At the ML-hybrid DFT (HSE06) level, the (112) surface of CuNiMo2O8 (space group C2/m) (from the bulk band edges) shows an ionization energy of 8.6 eV.

According to ML-DFT (r2SCAN), the (0 0 1) face of Ag2VO6As (space group P-1) (from the bulk band edges) has an ionization energy of 6.7 eV.

At the ML-hybrid DFT (HSE06) level, the (0001) face of Dy2La6K2Ge6S4O15 (space group P-3m1) (from the bulk band edges) (remark: 4f levels left out) shows an ionization energy of 3.8 eV.

According to ML-r2SCAN+rVV10, the (0 1 0) face of Si3H12LiBaO8P2 (space group P-1) (from the bulk band edges) has an ionization energy of 6.3 eV.

According to ML-hybrid DFT (HSE06), the (001) surface of Ba2SnO3 (space group Immm) (from the bulk band edges) has an ionization energy of 2.9 eV.

According to ML-r2SCAN+rVV10, the (10-14) face of PrOCl (praseodymium oxide chloride) (space group R-3m) (from the bulk band edges) (remark: 4f levels left out) has an ionization energy of 6.8 eV.

According to ML-hybrid DFT (HSE06), the (1 0 0) face of Ag2S2O7 (silver(I) disulfate) (space group P-1) (from the bulk band edges) has an ionization energy of 8.2 eV.

At the ML-hybrid DFT (HSE06) level, the (1 0 4) face of MoNa3O5 (space group P4/nmm) (from the bulk band edges) shows an ionization energy of 6.1 eV.

At the ML-hybrid DFT (HSE06) level, the (1 3 1) face of Ag3NSeS3 (space group Aea2) (from the bulk band edges) shows an ionization energy of 5.9 eV.

According to ML-DFT (r2SCAN), the (0 0 1) face of HgBiO2Cl (space group P21/m) (from the bulk band edges) has an ionization energy of 6.9 eV.

According to ML-r2SCAN+U, the (0 1 0) face of NpNiBa2O6 (space group P21/c) (from the bulk band edges) has an ionization energy of 5.7 eV.

According to ML-hybrid DFT (HSE06), the (112) surface of TlMgAsS3 (space group Cmce) (from the bulk band edges) has an ionization energy of 5.8 eV.

According to ML-hybrid DFT (HSE06), the (10-10) surface of MgO (space group P63mc) (from the bulk band edges) has an ionization energy of 6.8 eV.

According to ML-hybrid DFT (HSE06), the (1 -1 0) face of ordered GeSe0.75Te0.25 (space group P-1) (from the bulk band edges) has an ionization energy of 5.0 eV.

According to ML-hybrid DFT (HSE06), the (1 0 1) face of BiMg3K2CsF12 (space group P-42m) (from the bulk band edges) has an ionization energy of 7.8 eV.

According to ML-hybrid DFT (HSE06), the (0 0 1) face of Cu2BiAgCl8 (space group I422) (from the bulk band edges) has an ionization energy of 7.7 eV.

According to ML-r2SCAN+rVV10, the (1 0 0) face of SnZn2S4 (space group I-42m) (from the bulk band edges) has an ionization energy of 7.0 eV.

According to ML-hybrid DFT (HSE06), the (4 0 -3) face of CrMn4O8 (space group C2/m) (from the bulk band edges) has an ionization energy of 6.6 eV.

At the ML-DFT (r2SCAN) level, the (1 0 0) face of V2Pd2O7 (space group C2/c) (from the bulk band edges) shows an ionization energy of 6.3 eV.

At the ML-DFT (r2SCAN) level, the (11-1) surface of PbBiPO5 (space group C2/m) (from the bulk band edges) shows an ionization energy of 5.7 eV.

At the ML-hybrid DFT (HSE06) level, the (010) surface of Ag3PS4 (space group Pmn21) (from the bulk band edges) shows an ionization energy of 6.2 eV.

At the ML-DFT (r2SCAN) level, the (1 0 2) face of RaBr2F8 (space group I-4) (from the bulk band edges) shows an ionization energy of 8.0 eV.

At the ML-hybrid DFT (HSE06) level, the (3 1 1) face of Ga8Ag7LiO16 (space group C2/m) (from the bulk band edges) shows an ionization energy of 6.1 eV.

According to ML-r2SCAN+U, the (110) surface of PbCrSnO6 (space group P42nm) (from the bulk band edges) has an ionization energy of 6.8 eV.